Estimates, from a fitted model

It is well established that the ML-estimated thermal conductivity κ of ErSbSe2O is 1.56 W/mK.